Estimated by a model fitted to DFT

Calculations on a film of tetragonal Mo5Ge3(110) on cubic Rb2Se(111) with estimated r²SCAN+rVV10 (remark: this method failed a lab check: work of separation) yield an ideal work of separation of 0.47 J m⁻². Calculations on a film of trigonal Ta2C(01-11) on orthorhombic PdSe2(001) with estimated r²SCAN+rVV10 (remark: this method failed a lab check: work of separation) yield an ideal work of separation of 2.1 J m⁻². With estimated r²SCAN+rVV10, we obtain for P-3m1 Ti2O(10-10) on I4/mcm W2B(101) an ideal work of separation of 5.49 J m⁻². Calculations on a film of cubic Ni(110) on orthorhombic Cu2HgSiSe4(110) with estimated r²SCAN+rVV10 (remark: this method failed a lab check: work of separation) yield an ideal work of separation of 2.02 J m⁻². With estimated r²SCAN+rVV10, we obtain for Pm-3m VIr3(110) on Pm-3m FeRh(100) an ideal work of separation of 5.6 J m⁻². With estimated r²SCAN+rVV10, we obtain for a film of orthorhombic TaNi3(100) on rhombohedral Pd20Te7(11-20) an ideal work of separation of 3.28 J m⁻². With estimated r²SCAN+rVV10, we obtain for a film of tetragonal MoO2(100) on cubic TiIr3(100) an ideal work of separation of 3.41 J m⁻². With estimated r²SCAN+rVV10, we obtain for Cmcm CaAg(010) on Pnma BaI2(100) (remark: this method failed a lab check: work of separation) an ideal work of separation of 0.45 J m⁻². With estimated r²SCAN+rVV10, we obtain for a film of tetragonal ZrAl3(001) on rhombohedral RbLuSe2(10-11) (remark: this method failed a lab check: work of separation) an ideal work of separation of 0.4 J m⁻². Calculations on a film of cubic CdTe(100) on tetragonal LaOBr(001) with estimated r²SCAN+rVV10 yield an ideal work of separation of 0.19 J m⁻². With estimated r²SCAN+rVV10, we obtain for tetragonal zirconia-type ZrO2(001) covered by K(110) (remark: this method failed a lab check: a work of adhesion's change between two substrates) an ideal work of separation of 0.74 J m⁻². With estimated r²SCAN+rVV10, we obtain for a film of tetragonal TiSb2(101) on rhombohedral Ti5Al2C3(0001) an ideal work of separation of 3.36 J m⁻². With estimated r²SCAN+rVV10, we obtain for Fm-3m PaN(100) on P4/mmm NbIr(101) an ideal work of separation of 3.39 J m⁻². Calculations on a film of hexagonal MgB2(10-10) on hexagonal TaS2(0001) with estimated r²SCAN+rVV10 yield an ideal work of separation of 1.8 J m⁻². With estimated r²SCAN+rVV10, we obtain for P21/m ZrTe3(001) on Im-3m Fe(110) an ideal work of separation of 1.53 J m⁻². Calculations on a film of cubic ZrIr3(100) on tetragonal ZnSnP2(110) with estimated r²SCAN+rVV10 (remark: this method failed a lab check: work of separation) yield an ideal work of separation of 3.8 J m⁻². With estimated r²SCAN+rVV10, we obtain for a film of rhombohedral Sb2TeSe2(0001) on cubic CdS(111)A an ideal work of separation of 0.28 J m⁻². Calculations on a film of hexagonal Hf3Al3C5(0001) on tetragonal In(110) with estimated r²SCAN+rVV10 yield an ideal work of separation of 1.94 J m⁻². With estimated r²SCAN+rVV10, we obtain for a film of trigonal HfS2(0001) on rhombohedral Te4O9(0001) an ideal work of separation of 0.28 J m⁻². With estimated r²SCAN+rVV10, we obtain for Pm-3n Mo3Ge(100) on Fmmm Cs2P3(001) (remark: this method failed a lab check: work of separation) an ideal work of separation of 0.52 J m⁻². With estimated r²SCAN+rVV10, we obtain for a film of cubic Po(100) on cubic Cu3Au(110) an ideal work of separation of 1.52 J m⁻². Calculations on a film of cubic Li2Te(111) on tetragonal AlInP2(100) [zincblende (110)] with estimated r²SCAN+rVV10 yield an ideal work of separation of 0.5 J m⁻². Calculations on a film of cubic Co2MnAl(111) on cubic Fe(110) with estimated r²SCAN+rVV10 yield an ideal work of separation of 4.94 J m⁻². Calculations on a film of orthorhombic Cu2ZnSiS4(110) on tetragonal CoF2(100) with estimated r²SCAN+rVV10 yield an ideal work of separation of 0.37 J m⁻². Calculations on β-gallia-type Ga2O3(100) covered by Sr(001) with estimated r²SCAN+rVV10 (remark: this method failed a lab check: a work of adhesion's change between two substrates) yield an ideal work of separation of 1.13 J m⁻². With estimated r²SCAN+rVV10, we obtain for a film of orthorhombic Ag5SbS4(010) on rhombohedral Sb2Te3(0001) an ideal work of separation of 0.28 J m⁻². With estimated r²SCAN+rVV10, we obtain for a film of trigonal TiSe2(0001) on trigonal HfS2(0001) (remark: this method failed a lab check: work of separation) an ideal work of separation of 0.33 J m⁻². Calculations on C2/m Sr2Ru3O10(100) on P63/mmc TaS2(0001) with estimated r²SCAN+rVV10 yield an ideal work of separation of 0.51 J m⁻². Calculations on a film of cubic Co2MnSi(111) on InSe(0001) [P-6m2] with estimated r²SCAN+rVV10 (remark: this method failed a lab check: work of separation) yield an ideal work of separation of 1.51 J m⁻². With estimated r²SCAN+rVV10, we obtain for a film of cubic ZrMo2(100) on cubic CaF2(110) (remark: this method failed a lab check: work of separation) an ideal work of separation of 1.08 J m⁻². With estimated r²SCAN+rVV10, we obtain for a film of cubic MgCu2(100) on hexagonal NbAu2(10-10) an ideal work of separation of 3.48 J m⁻². Calculations on P6/mmm TaB2(0001) on P2/c InNbO4(010) with estimated r²SCAN+rVV10 (remark: this method failed a lab check: work of separation) yield an ideal work of separation of 2.73 J m⁻².